Machine-learning estimates (not calculations)

When orthorhombic Zr4SiC (Pmm2) is calculated with ML-r²SCAN+rVV10, the estimated band gap is 0.00 eV.